Estimated by a model fitted to DFT

At the surrogate r2SCAN+rVV10 level, a P6$_3$/mmc niobium diselenide (0001)/Fm-3m rubidium hexachlorostannate (100) stack (remark: this method failed a lab check: work of separation) shows a work of separation of 0.2 J/m².